None of the values below was calculated or measured; each is a machine-learned estimate of what the named method would yield. Some random noise has been added.

Property: bulk-to-interface transfer energy (dopant energy at the best interface site minus that in the semiconductor); system: an interface between Ga and Si(001) containing a single Sc interstitial (remark: an idealized interface); ML-estimated r2SCAN value: -2.5 eV.
Our ML-estimated r2SCAN estimate of the interface segregation energy (referenced to the dopant inside the semiconductor, negative if the best interface site attracts it) for substitutional C on the Si site at the boundary between Si(110) and a film of TiIr (remark: an idealized interface) is -0.5 eV.
With exchange and correlation described by ML-estimated r2SCAN, the minimum segregation energy (interface minus semiconductor interior, at the most favourable site) for a substitutional Mg atom at the buried interface of PdCoO2-covered Si(111) (remark: an idealized interface) is -2.8 eV.
For a single Nb interstitial at the Nb/Si(001) interface (remark: an idealized interface), the best-site segregation energy at the ML-estimated r2SCAN level of theory is -2.4 eV.
According to ML-estimated r2SCAN, the segregation energy per dopant atom for one Cl atom in an interstitial position at the ZrGe/SiGe(110) interface (remark: an idealized interface) equals -2.2 eV.
In ML-estimated r2SCAN, the energy of segregation (dopant at the optimal interface site minus dopant in the semiconductor) associated with one Mg atom in place of a host Si atom at the ZrH/Si(110) interface (remark: an idealized interface) is -3.3 eV.
For reference, the ML-estimated r2SCAN dopant segregation energy (positive if the dopant prefers the semiconductor interior to every interface site) for Ga occupying one Si site at the interface of Sr on Si(001) (remark: an idealized interface) is -1.0 eV.
Going by ML-estimated r2SCAN, the segregation energy for a single Zn interstitial at the interface that Si(111) forms with Rh (remark: an idealized interface) should be -2.83 eV.
In this work, the interfacial segregation energy (energy at the preferred interface site, taking the semiconductor interior as zero) for an extra Al atom between lattice sites at the junction of PtIn2 and Ge(001) (remark: an idealized interface) at the ML-estimated r2SCAN level is -2.6 eV.
The ML-estimated r2SCAN prediction for the dopant segregation energy of Ge substituting for Si at an interface site in the amorphous Zn0.7Zr0.3O1.3/Si(001) stack (remark: an idealized interface; a learned potential made the glass) is 0.4 eV.
